Surrogate-model predictions

zinc-blende InP [F-43m], Sn on In's site next to Y on In's site by estimated HSE06 hybrid DFT => pairing energy for n-type limit, E_F = E_c (> 0 is attractive) 0 eV
polar orthorhombic HfO2 [Pca21], Ru_i diffusion, charge state 0 by surrogate HSE06 hybrid DFT => migration barrier 1.84 eV
diamond cubic Si [Fd-3m], Ag at a substitutional site next to Pt at a substitutional site (AgSi–PtSi) by estimated HSE06 hybrid DFT (remark: shallow levels aren't counted) => (−/0) acceptor level above the valence band 0.62 eV
bulk 2H-WS2 [P63/mmc], La_i diffusion, charge state +1 by ML-predicted HSE06 hybrid DFT => migration barrier 1.45 eV
beta-Ga2O3, P substitutional on Ga next to an interstitial C atom (P_Ga–C_i) by estimated HSE06 hybrid DFT => pairing energy for P_Ga²⁺ + C_i²⁺ -> (P_Ga–C_i)⁴⁺ (> 0 is attractive) -0.9 eV
wurtzite BeO [P63mc], C_i diffusion, charge state +2 by ML-predicted r2SCAN meta-GGA => migration barrier 1.62 eV
zinc-blende ZnS [F-43m], pair made of an As-on-Zn substitution and a B-on-Zn substitution by estimated HSE06 hybrid DFT (remark: shallow levels aren't counted) => (0/2+) transition level above the valence band 1.7 eV
θ-Al2O3 [C2/m], vacancy-assisted diffusion of substitutional Se on O sites, charge state -2 by surrogate HSE06 hybrid DFT => migration barrier 4.63 eV
wurtzite AlN, P substitutional on N next to an interstitial H atom (P_N–H_i) by ML-predicted HSE06 hybrid DFT => pairing energy for P_N⁰ + H_i⁻ -> (P_N–H_i)⁻ (> 0 is attractive) 0.25 eV
Ga1 In1 O4 Zn1 [P2/m], F substitutional on O next to a Sc substitutional on Zn (FO–ScZn), chemically ordered alloy by estimated HSE06 hybrid DFT => pairing energy for F_O⁺ + Sc_Zn⁺ -> (F_O–Sc_Zn)²⁺ (> 0 is attractive) -0.34 eV
ZrO2 [P21/c], Se migration by the vacancy mechanism, monoclinic, on O's site, paired with a vacancy of O, charge +2 by ML-estimated r2SCAN meta-GGA => migration barrier 2.52 eV
zinc-blende SiGe, As substitutional on Ge next to a Ge-site vacancy (AsGe–VGe), chemically ordered alloy by ML-predicted HSE06 hybrid DFT => pairing energy for As_Ge⁺ + V_Ge⁰ -> (As_Ge–V_Ge)⁺ (> 0 is attractive) 0.19 eV
bixbyite In2O3, Sr substitutional on In next to an interstitial Na atom (Sr_In–Na_i) by surrogate HSE06 hybrid DFT => pairing energy for Sr_In⁻ + Na_i⁺ -> (Sr_In–Na_i)⁰ (> 0 is attractive) 0.51 eV
4H-SiC [P63mc], Al on Si's site next to Al on Si's site by estimated HSE06 hybrid DFT (remark: shallow levels aren't counted) => (−/0) acceptor level above the valence band 0.25 eV
zinc-blende ZnSe [F-43m], S_i diffusion, charge state +2 by ML-r2SCAN meta-GGA => migration barrier 0.81 eV
zinc-blende AlAs [F-43m], interstitial Mn atom next to an interstitial Mn atom (Mn_i–Mn_i) by ML-HSE06 hybrid DFT => pairing energy for E_F = E_v + E_g/2 (> 0 is attractive) 0.34 eV